Machine-learning estimates, not calculations

Formula & Theory & Remark & Work of separation [J/m2] \\
\hline
I4/mmm TaNi2(001) on I41/a HfGeO4(001) & estimated r2SCAN+rVV10 & this method failed a lab check: work of separation & 1.62 \\
hexagonal WN(0001) on an orthorhombic BaAg$_{2}$(112) substrate & estimated r2SCAN+rVV10 & - & 2.75 \\
cubic La(111) on a rhombohedral Ca$_{2}$AsI(0001) substrate & estimated r2SCAN+rVV10 & this method failed a lab check: work of separation & 0.52 \\
cubic YB$_{12}$(111) on a zinc-blende BN(111)B substrate & estimated r2SCAN+rVV10 & this method failed a lab check: work of separation & 4.52 \\
full-Heusler Co$_{2}$FeGa(100) on a bcc Cr(110) substrate & estimated r2SCAN+rVV10 & - & 4.02 \\
tetragonal CuAl$_{2}$(110) on a δ-TaNi$_{3}$(001) substrate & estimated r2SCAN+rVV10 & - & 4.08 \\
cubic Ge(111) on a rhombohedral RbLuSe$_{2}$(0001) substrate & estimated r2SCAN+rVV10 & - & 0.38 \\
hexagonal Nb$_{2}$AlC(0001) on a tetragonal CoSn$_{2}$(101) substrate & estimated r2SCAN+rVV10 & - & 3.46 \\
γ-Ni(111) on a body-centered cubic Mo(110) substrate & estimated r2SCAN+rVV10 & - & 5.29 \\
FeB-structured TiB(101)–Be(0001) interface & estimated r2SCAN+rVV10 & this method has passed no lab check, and failed one on pairs that react & 3.23 \\
cubic LaPt$_{2}$(111) on a TiO$_{2}$(101) [P4$_{2}$/mnm] substrate & estimated r2SCAN+rVV10 & this method failed a lab check: work of separation & 3.07 \\
Fm-3m Ni(111) on P6/mmm FeSn(0001) & estimated r2SCAN+rVV10 & - & 3.98 \\
body-centered cubic V(111) on a cubic RuAl(110) substrate & estimated r2SCAN+rVV10 & - & 4.44 \\
P42/nmc HfO2(101) on P63/m Ba4Ta2O9(0001) & estimated r2SCAN+rVV10 & - & 0.53 \\
tetragonal SrMoO$_{4}$(001) on a cubic antiperovskite Sr$_{3}$BiN(110) substrate & estimated r2SCAN+rVV10 & - & 0.65 \\
P4/nmm LaOCl(001) on Fm-3m GeTe(100) & estimated r2SCAN+rVV10 & - & 0.47 \\